Estimated by a model fitted to DFT

Formula  Functional  Remark  Work of separation [J/m²]
P6_3/m Nb3Se4(11-20)/P-3m1 La2O3(0001) interface  estimated r2SCAN+rVV10  this method failed a lab check: work of separation  0.75
Cu(111) on top of BaF2(111) (fluorite type)  estimated r2SCAN+rVV10  this method failed a lab check: a work of adhesion's change between two substrates  0.46
Pnma GeS(100) on P42/nmc HgI2(001)  estimated r2SCAN+rVV10  -  0.27
F-43m TiPtGe(100)/Fm-3m NaBr(100) interface  estimated r2SCAN+rVV10  -  0.8
R-3m RbSmO2(10-14) on Fddd Sc2S3(001)  estimated r2SCAN+rVV10  -  0.89
Cmcm FeAl6(001)/P-3m1 Li2CeP2(0001) interface  estimated r2SCAN+rVV10  this method failed a lab check: work of separation  1.16
R-3m As(0001) on P42/m PdS(110)  estimated r2SCAN+rVV10  this method failed a lab check: work of separation  0.47
I4/mmm Pt2Si(100)/P2_1/c ZnAs2(010) interface  estimated r2SCAN+rVV10  this method failed a lab check: work of separation  0.98
Pm-3m VRh3(100)/I-42d ZnGeAs2(100) interface  estimated r2SCAN+rVV10  this method failed a lab check: work of separation  3.11
P3121 AlPO4(10-10) on R-3 CaPdF6(01-12)  estimated r2SCAN+rVV10  -  0.92
Pm-3m KMgF3(100)/Pm-3m KZnF3(110) interface  estimated r2SCAN+rVV10  -  0.62
I4/mmm Gd2BiO2(101) on P6/mmm LaGa2(0001)  estimated r2SCAN+rVV10  -  2
I4_1/amd YSi2(103)/I4/mcm TiSb2(110) interface  estimated r2SCAN+rVV10  -  1.64
Pnma TiSi(110)/R-3m HgIn(01-12) interface  estimated r2SCAN+rVV10  -  1.55
P42/mnm MoO2(001) on F-43m BN(100)  estimated r2SCAN+rVV10  this method failed a lab check: work of separation  3.64
P63/mmc Ta2AlC(0001) on C2/m AlNbO4(001)  estimated r2SCAN+rVV10  this method failed a lab check: work of separation  2.28
R-3m Bi2Te3(0001)/P-3m1 Sm2O2S(0001) interface  estimated r2SCAN+rVV10  -  0.34
I4/mmm CaO2(001) on Pm-3m Ca3PN(100)  estimated r2SCAN+rVV10  -  1.75
P213 RhSi(111) on P63/mmc Pt2Si3(0001)  estimated r2SCAN+rVV10  -  3.76
NiAl(110) on top of IrSi(011) (MnP type)  estimated r2SCAN+rVV10  this method has passed no lab check, and failed one on pairs that react  2.92
P6/mmm CoSn(10-10)/Fd-3m Ge(100) interface  estimated r2SCAN+rVV10  this method failed a lab check: work of separation  2.91
Pm-3m SrMg(110)/P-6m2 LiPd(10-10) interface  estimated r2SCAN+rVV10  -  2.41
P-3m1 MgBr2(0001) on P2/c LuTaO4(010)  estimated r2SCAN+rVV10  -  0.25
Imma BaAg2(011)/Pnma Ir3Si4(100) interface  estimated r2SCAN+rVV10  -  1.82